Calculated results with some random noise added

| Formula | Space group | System | Functional | Remark | Result |
|---|---|---|---|---|---|
| beta-Ga2O3 | C2/m | Be on Ga's site next to S on O's site | approximate HSE | - | (+1/+3) CTL above the VBM 2.02 eV |
| monoclinic HfO2 | P21/c | S_O–Y_Hf pair | approximate HSE | S_O–Y_Hf(+7) may not be converged; the host may rearrange around S_O–Y_Hf(+5); S_O–Y_Hf(+5) may not be converged; a level of S_O–Y_Hf may be missing | (+5/+7) CTL above the VBM 0.7 eV |
| aluminum nitride AlN | - | S_N–Zr_Al pair | approximate HSE | - | (-1/0) CTL above the VBM 5.17 eV |
| magnesium oxide MgO | - | F_O–Sc_Mg pair | approximate HSE | - | (0/+1) CTL above the VBM 7.01 eV |
| baddeleyite (ZrO2) | - | Va_O center | approximate HSE | - | (0/+1) CTL above the VBM 4.18 eV |
| hafnon (HfSiO4) | - | Si_Hf–Ti_Hf pair | approximate HSE | - | (-2/-1) CTL above the VBM 5.51 eV |
| indium gallium zinc oxide InGaZnO4 | P2/m | Zn_Ga–Va_In pair, an ordered alloy | approximate HSE | Zn_Ga–v_In(-4) can rearrange into a lower defect; Zn_Ga–v_In(-4) may not be converged; Zn_Ga–v_In can rearrange into a lower defect | (-4/-3) CTL above the VBM 1.96 eV |
| Si | - | Au_Si–Mn_i pair | approximate HSE | - | (-1/0) CTL above the VBM 0.57 eV |
| C | Fd-3m | Mg on C's site next to P on C's site | approximate HSE | - | (0/+1) CTL above the VBM 1.92 eV |
| α-quartz SiO2 | P3221 | P on Si's site next to a vacancy of Si | approximate HSE | P_Si–v_Si(+1) may not be converged | (0/+1) CTL above the VBM 2.09 eV |
| bixbyite In2O3 | - | Ga_In–Va_In pair | approximate HSE | - | (-3/-1) CTL above the VBM 1.82 eV |
| 4H-SiC | - | As_Si–Cl_C pair | approximate HSE | - | (+1/+2) CTL above the VBM 1.96 eV |
| tetragonal GeO2 | - | As_Ge–N_O pair | approximate HSE | As_Ge–N_O(+4) has rearranged away from the named sites; As_Ge–N_O(+4) may not be converged | (+1/+4) CTL above the VBM 0.19 eV |
| cubic Y2O3 | Ia-3 | Zr_Y center | approximate HSE | - | (0/+1) CTL above the VBM 4.8 eV |
| HfZrO4 | Pc | Sr on Hf's site next to a vacancy of O, an ordered alloy | approximate HSE | - | (-1/0) CTL above the VBM 4.61 eV |